Learned estimates of DFT results for known or invented materials (not calculations)

ML-r²SCAN run on trigonal YN [P3m1, no. 156] finished: mean linear thermal expansion at 300 K = 5 ppm/K
ML-r²SCAN run on cubic V₂Ru₂₁B₆ [Fm3̄m, no. 225] finished: mean linear thermal expansion at 300 K = 8 ppm/K
ML-r²SCAN run on Ni3V2O8 [Cmce] finished: mean linear thermal expansion at 300 K = 7 ppm/K
ML-r2SCAN, quasi-harmonic to first order run on triclinic Rb₃Na₂Nb₁₅O₄₀ [P1̄, no. 2] finished: mean linear thermal expansion at 300 K by r2SCAN = 7 10⁻⁶/K
ML-r2SCAN, quasi-harmonic to first order run on A-type Dy₂O₃ finished: mean linear thermal expansion at 300 K by r2SCAN = 10 10⁻⁶/K
ML-r²SCAN run on tetragonal YCo₂Ge₂ [I4/mmm, no. 139] finished: mean linear thermal expansion at 300 K = 10 ppm/K
ML-r²SCAN run on tetragonal Hf₂Ti₃Ge₅N₁₀ [I4̄, no. 82] finished: mean linear thermal expansion at 300 K = 6 ppm/K
ML-r2SCAN+rVV10, quasi-harmonic to first order run on Ba2La6Po3Te3PdSe [R-3m] finished: mean linear thermal expansion at 300 K by r2SCAN = 12 10⁻⁶/K
ML-r2SCAN, quasi-harmonic to first order run on LaPd2C2 [P4/mbm] finished: mean linear thermal expansion at 300 K by r2SCAN = 10 10⁻⁶/K
ML-r2SCAN, quasi-harmonic to first order run on tetragonal CdIn₂SnN₄ [I4̄2m, no. 121] finished: mean linear thermal expansion at 300 K by r2SCAN = 4 10⁻⁶/K
ML-r2SCAN, quasi-harmonic to first order run on tetragonal LaIr₂As₂ [P4/nmm, no. 129] finished: mean linear thermal expansion at 300 K by r2SCAN = 10 10⁻⁶/K
ML-r2SCAN+rVV10, quasi-harmonic to first order run on trigonal RbMgAlP₂ [P3₁21, no. 152] finished: mean linear thermal expansion at 300 K by r2SCAN = 13 10⁻⁶/K
ML-r2SCAN+rVV10, quasi-harmonic to first order run on Na3VTe4 [P-31c] finished: mean linear thermal expansion at 300 K by r2SCAN = 30 10⁻⁶/K
ML-r²SCAN run on hexagonal Zr₅N₆ [P6₃/mcm, no. 193] finished: mean linear thermal expansion at 300 K = 8 ppm/K
ML-r2SCAN+rVV10 run on monoclinic Zr₆Ni₄GeSb₉ [Pm, no. 6] finished: mean linear thermal expansion at 300 K = 10 ppm/K
ML-r²SCAN run on Hg3ZnS4 [I-42m] finished: mean linear thermal expansion at 300 K = 6 ppm/K